Surrogate-model predictions for real and hypothetical materials (not first-principles results)

Calculations on rhombohedral Na2CeBr6 (sodium cerium bromide) (R-3, no. 148) with ML-r²SCAN+rVV10 yield a ΔHf of -1.78 eV/atom. Calculations on the (0001) surface plane of rhombohedral KNa2Ag3P2 (potassium sodium silver phosphide) (R-3m, no. 166) with an ML model of the study of adsorption in HSE06 (starting from r²SCAN's structures) yield a HSE06 adsorption energy of CO of -0.20 eV.